Ba₇Ga₆Ge₁₀Pd₁₅Pt₈ (space group Ima2, #46) by ML-DFT (r2SCAN) => Drude plasma energy ħΩ_p 2.60 eV
Ca₂TiPt₄Ge₃ (space group P-4m2, #115) by ML-DFT (r2SCAN) => Drude plasma energy ħΩ_p 2.87 eV
In3Au2 (space group P4/mbm) by ML-DFT (r2SCAN) => Drude plasma energy ħΩ_p 6.53 eV
Er₂Ga₂Re₃Si₅Ru₂ (space group P2₁, #4) by ML-DFT (r2SCAN) => Drude plasma energy ħΩ_p 1.82 eV
Ta3Hf2Ge6 (space group Cmmm) by ML-DFT (r2SCAN) => Drude plasma energy ħΩ_p 3.15 eV
LaN₂ (space group C2/c, #15) by ML-DFT (r2SCAN) => Drude plasma energy ħΩ_p 4.80 eV
Mn₂Zn₄Ga₃CoCu₁₅ (space group Amm2, #38) by ML-DFT (r2SCAN) => Drude plasma energy ħΩ_p 4.45 eV
Pa₆OsCu₁₅ (space group P2, #3) by ML-r2SCAN+rVV10 => Drude plasma energy ħΩ_p 1.98 eV
W₃PtRh₂ (space group P4/mmm, #123) by ML-DFT (r2SCAN) => Drude plasma energy ħΩ_p 6.45 eV
K₃Zr₁₈Cu₆Se₁₀ (space group P-3m1, #164) by ML-DFT (r2SCAN) => Drude plasma energy ħΩ_p 2.03 eV
La₄Mg₂₄InSn₃ (space group R3c, #161) by ML-DFT (r2SCAN) => Drude plasma energy ħΩ_p 2.29 eV
Al₇AgSnAs₂Pd (space group Pbam, #55) by ML-DFT (r2SCAN) => Drude plasma energy ħΩ_p 3.78 eV
CaY6MgSn4 (space group C2/m) by ML-DFT (r2SCAN) => Drude plasma energy ħΩ_p 1.65 eV
Y₂BiSe (space group P-4m2, #115) by ML-r2SCAN+rVV10 => Drude plasma energy ħΩ_p 3.59 eV
Lu₅GeS₄ (space group I4/m, #87) by ML-DFT (r2SCAN) => Drude plasma energy ħΩ_p 5.17 eV
SrCdAl₃ (space group I-4m2, #119) by ML-DFT (r2SCAN) => Drude plasma energy ħΩ_p 4.43 eV
La₄GaI₅ (space group C2/m, #12) by ML-r2SCAN+rVV10 => Drude plasma energy ħΩ_p 1.89 eV
MnZr₄Se₈ (space group R-3m, #166) by ML-r2SCAN+rVV10 => Drude plasma energy ħΩ_p 2.62 eV
NiV₂Se₆ (space group C2/m, #12) by ML-DFT (r2SCAN) => Drude plasma energy ħΩ_p 1.97 eV
Ca5ScGa6 (space group I4/mmm) by ML-DFT (r2SCAN) => Drude plasma energy ħΩ_p 4.86 eV
Ti₃Co₁₈Ni₈Sn₄Ir₃ (space group P-62m, #189) by ML-DFT (r2SCAN) => Drude plasma energy ħΩ_p 2.52 eV
La₄Hf₂Sb₂SeS₁₀ (space group I4mm, #107) by ML-DFT (r2SCAN) => Drude plasma energy ħΩ_p 3.24 eV
Ba2SrSi3Pd3 (space group P-62m) by ML-DFT (r2SCAN) => Drude plasma energy ħΩ_p 3.43 eV
KPd₂P₂ (space group P-3, #147) by ML-r2SCAN, from the Fermi surface => ⟨ħω_p⟩ 3.73 eV